* melt-quenched amorphous arsenic-selenium (36 at.% As and 64 at.% Se): ML-hybrid DFT (HSE06) (remark: a learned potential made the glass) estimated gap without tail states 2.2 eV
* melt-quenched amorphous Ta-doped SiO<sub>2</sub> (3 cation % Ta): ML-hybrid DFT (HSE06) (remark: a learned potential made the glass) estimated gap with tail states 6.3 eV
* melt-quenched amorphous Si<sub>25.7</sub>Ta<sub>6.6</sub>Y<sub>4.4</sub>O<sub>40.5</sub>N<sub>22.8</sub>: ML-hybrid DFT (HSE06) (remark: a learned potential made the glass) estimated gap with tail states 3.6 eV
* melt-quenched amorphous Mg-Al-La-O (cation ratio Mg:Al:La = 49:38:13): ML-hybrid DFT (HSE06) (remark: a learned potential made the glass) estimated gap with tail states 4.8 eV